# A fitted model's guesses for known or invented materials (not first-principles results)

When a film of Cd(0001) on ZrO2(111) (baddeleyite type) is calculated with ML-r²SCAN+rVV10 (remark: this method failed a lab check), the work of separation W_sep is 0.52 J/m².

We ran ML-r2SCAN meta-GGA on Gd6Al23 (Fm-3m, no. 225) and found that its enthalpy of formation is -0.38 eV/atom.

When a-Ge10Sb11Se40S39 is calculated with ML-r²SCAN+rVV10 (remark: a learned potential made the glass), the E-modulus is 13.9 GPa.

We ran ML-r2SCAN meta-GGA on Co3Hf on amorphous SiO2 (remark: a learned potential made the glass) and found that its unrelaxed W_ad is 1.82 J/m².

When Ti in dilute solid solution in platinum (Pt) (Fm-3m, no. 225) is calculated with ML-r2SCAN meta-GGA, the solution energy E_sol (elemental solute reference) is -4.15 eV.

When Sr3HoZn2 (Pnma, no. 62) is calculated with ML-r2SCAN meta-GGA, the modulus of rigidity is 11.9 GPa.

When Sc2CrNiPd14Pt2 (P4/mmm) is calculated with ML-r2SCAN meta-GGA, the predicted energy band gap is 0.00 eV.

When Ac3Cu4Re2Si12W14 (Amm2, no. 38) is calculated with ML-r²SCAN+rVV10, the enthalpy of formation is -0.28 eV/atom.